Machine-learning estimates, not calculations

With ML-estimated r2SCAN, we obtain for Zn migration by the interstitial mechanism in AlAs (F-43m) (zinc-blende, charge +2) an energy barrier for diffusion (excluding formation) of 0.56 eV.

Calculations on the +1 state of the F_O-V_O pair in BeO (wurtzite) with estimated r2SCAN yield a migration barrier of 4.68 eV.

With ML-HSE06, we obtain for C substituting O and migrating via a O vacancy in charge state +2 in tetragonal ZrO2 a migration barrier of 1.33 eV.

With ML-r2SCAN, we obtain for vacancy-assisted Bi on Si sites (with V_Si) in charge state +1 in SiC (F-43m) (3C) a kinetic barrier to long-range diffusion of 6.47 eV.